Estimated by a model fitted to DFT

hexagonal GaN, nearest-neighbour configuration of one Cl atom in place of a host N atom and Y on the Ga sublattice by surrogate HSE06 → pair binding energy for a Fermi level at the conduction band's bottom 0.14 eV
crystalline InGaZnO4, with Ga and Zn ordered in rows, Mn occupying one Zn site paired with Ge occupying one Zn site at nearest-neighbour distance by ML-estimated HSE06 → neutral-state association energy 0.03 eV
α-Al2O3 (R-3c), Fe at an interstitial site directly beside substitutional F on the O site by ML-HSE06 → binding energy (positive if they attract) (F_O(+1) + Fe_i(0) → F_O–Fe_i(+1)) 0.39 eV
HfZrO4 (Pc), Se-on-O substitution immediately neighbouring an interstitial Li atom, an ordered alloy by ML-predicted HSE06 → binding energy of the pair in charge state -1 0.52 eV
β-Si3N4 (P63/m), interstitial K immediately neighbouring a single H interstitial by surrogate HSE06 → binding energy (positive if they attract) (H_i(+1) + K_i(+1) → H_i–K_i(+2)) -0.47 eV
4H-SiC, selenium replacing a silicon atom beside arsenic substituting for silicon by estimated HSE06 → binding energy for E_F pinned at mid-gap -0.73 eV
monoclinic HfO2, C on O's site next to W on Hf's site by ML-HSE06 → binding energy (positive if they attract) (Fermi level at mid-gap) 2.51 eV
alpha-quartz SiO2 (P3221), zinc substituting for silicon beside an yttrium atom occupying a silicon site by estimated HSE06 → association energy for Y_Si(0) + Zn_Si(-1) → Y_Si–Zn_Si(-1) 1.43 eV
monoclinic ZrO2, O interstitial and the C-on-Zr substitution side by side by estimated HSE06 → binding energy (positive if they attract) (C_Zr(-2) + O_i(-2) → C_Zr–O_i(-4)) 0.33 eV
zinc-blende GaAs (F-43m), I_As substitutional defect with the N_i defect as its nearest neighbour by ML-HSE06 → binding energy with pair and constituents neutral 1.54 eV
diamond cubic Si (Fd-3m), single Mn interstitial with the O_i defect as its nearest neighbour by ML-predicted HSE06 → binding energy of the pair in charge state +1 0.83 eV